Values estimated by a neural network for possibly hypothetical materials (not first-principles results).

diyttrium carbide (10-17) [R-3m]
functional: ML-PBEsol
work function: 2.85 eV